A machine-learned model estimated all of the following values to approximate the stated functional; they are not calculations or measurements. Some random noise has been added.

In this work, the complex binding energy (sum of the two neutral formation energies minus that of the neutral pair) for a defect pair in Si (Fd-3m) with substitutional W next to a single Sc interstitial at the surrogate HSE06 level is 2.11 eV.
At the surrogate HSE06 level, the binding energy of the added interstitial for an extra B atom between lattice sites attached to the dopant-decorated vacancy B2V in silicon (remark: all defects neutral) is about 5.96 eV.
The entry for silicon containing one Cr atom in an interstitial position and a single Zn atom replacing Si as nearest neighbours records the surrogate HSE06 binding energy (drop in energy from two distant neutral defects to one neutral pair) as 2.0 eV.
Going by surrogate HSE06, the neutral-pair binding energy (positive when the pair is more stable than its separate neutral parts) for a pair of adjacent defects in silicon comprising substitutional Re on the Si site and interstitial Li should be about 1.4 eV.
As for a pair of adjacent defects in SiGe, ordered as zinc blende (the real alloy is random) comprising a single Co interstitial and one Se atom in place of a host Si atom (remark: all defects neutral), the defect-pair binding energy with surrogate HSE06 comes out at about 0.7 eV.
